These notes report only estimates from a machine-learned model of what the named methods would give, not calculations or measurements. Some random noise has been added.

The entry for the vacancy-centred Te2P2V cluster in diamond-cubic germanium records the surrogate HSE06 total binding energy (neutral cluster relative to all its separate neutral parts, positive if bound) as about 7.25 eV.
If surrogate r2SCAN is used for Sb(0001) on NiSi(111) with carbon at an areal density of 2.6 nm^-2 where the two meet (remark: not checked against measurements), the resulting relaxed film-substrate work of separation is 0.74 J/m2.
In surrogate HSE06, the binding energy (positive if they attract) (between neutral defects) associated with the Bi(Zn)–Ta(Zn) center in zinc-blende ZnS is 1.95 eV.
According to surrogate HSE06, the total cluster binding energy for a monovacancy with three Ge and one Al substituted in its first shell in diamond cubic elemental silicon (Fd3̄m, #227) (remark: all defects neutral) equals 2.8 eV.
For reference, the surrogate r2SCAN+rVV10 relaxed interfacial work of separation for an overlayer of AgMg(110) on Mg-terminated MgB2(0001) with nitrogen at a coverage of 1/3 ML at the buried interface (remark: this method has passed no lab check, and failed one on pairs that react) is 2.65 J/m2.
System: the Zr-Al pair (Zr<sub>Ge</sub>–Al<sub>i</sub>) in Ge; functional: surrogate HSE06; binding energy (positive if they attract) (between neutral defects): 3.0 eV.
For the pairing energy (neutral defects, positive = bound) of the Zr–Ga complex (ZrGe–GaGe) in Ge, surrogate HSE06 yields 0.4 eV.
According to surrogate r2SCAN+rVV10, the relaxed separation work for Y(0001) bonded to MgO(001) with 1.2e15 chlorine atoms per square centimetre in between (remark: this method failed a lab check: a work of adhesion's change between two substrates) equals 0.5 J/m2.
Next is Cu3Au(111) deposited over manganese at a coverage of 0.80 ML on SrO(001) (remark: not checked against measurements), where surrogate r2SCAN puts the work of separation at about 1.4 J/m2.
Question: For the selenium-on-Ge substitution in the interfacial region of BaSi (relaxed from COD 2311051)/Ge(111) (remark: an idealized interface), what is the dopant segregation energy (positive if the dopant prefers the semiconductor interior to every interface site) in surrogate r2SCAN? Answer: -4.54 eV.
The surrogate r2SCAN functional places the segregation energy (dopant energy at the best interface site minus that inside the semiconductor) for the silicon-on-Ge substitution at the interface of Ge(110) with an overlayer of HfGe (remark: an idealized interface) at 0.2 eV.
